Surrogate-model predictions

With surrogate HSE06, we obtain for a nearest-neighbor pair of interstitial F and Ca replacing an In atom in InGaZnO4 (P2/m) (an ordered alloy) a fixed-charge binding energy (q = 0) of 1.08 eV. With estimated HSE06, we obtain for the P_Ge-Cu_i complex in zinc-blende SiGe (an ordered alloy) a binding energy of the complex formed via P_Ge(+1) + Cu_i(+1) → P_Ge–Cu_i(+2) of -0.28 eV. With ML-predicted HSE06, we obtain for the N_O-Ni_i pair in orthorhombic Si2N2O a binding energy for all-neutral constituents of 2 eV. With ML-predicted HSE06, we obtain for the Ti_Si-V_Zr pair in zircon (ZrSiO4) a pair binding energy for a Fermi level at the valence band's top of 0.92 eV. With estimated HSE06, we obtain for the first-neighbour pair formed by the Hf interstitial and the Be interstitial in monoclinic HfO2 (P21/c) a stabilization energy of the pair in Be_i(-1) + Hf_i(-1) → Be_i–Hf_i(-2) of 1.31 eV. Calculations on the Sb_Ge-Na_i complex in Ge-I with estimated HSE06 yield a charge-neutral pair binding energy of -0.03 eV. Calculations on the Cu_i-Fe_i complex in diamond cubic Si (Fd-3m) with ML-predicted HSE06 yield a neutral-state association energy of 0.42 eV. Calculations on the Na interstitial directly beside a single Al atom replacing Si in β-Si3N4 with ML-predicted HSE06 yield a binding energy of the neutral pair of 5.38 eV.